Machine-learning estimates for known or invented materials

According to ML-r2SCAN+rVV10, a bilayer of Sb4Te3Se3 (remark: this method failed a lab check) has an energy per unit area required to separate the layers of 0.310 J/m^2. According to ML-r2SCAN+rVV10, a bilayer of GeP2 (remark: this method failed a lab check) has an energy per unit area required to separate the layers of 0.301 J/m^2. According to ML-r2SCAN+rVV10, bilayer ThGeTe (remark: this method failed a lab check) has an energy per unit area required to separate the layers of 0.365 J/m^2. At the ML-r2SCAN+rVV10 level, a bilayer of GeAsS (remark: this method failed a lab check) shows an energy per unit area required to separate the layers of 0.263 J/m^2. At the ML-r2SCAN+rVV10 level, a bilayer of NbRhTe4 (remark: this method failed a lab check) shows an energy per unit area required to separate the layers of 0.367 J/m^2. According to ML-r2SCAN+rVV10, bilayer SiPHO3 (remark: this method failed a lab check) has an energy per unit area required to separate the layers of 0.196 J/m^2. At the ML-r2SCAN+rVV10 level, bilayer Bi3S4 (remark: this method failed a lab check) shows an energy per unit area required to separate the layers of 0.317 J/m^2. At the ML-r2SCAN+rVV10 level, bilayer InSeBr (remark: this method failed a lab check) shows an energy per unit area required to separate the layers of 0.204 J/m^2.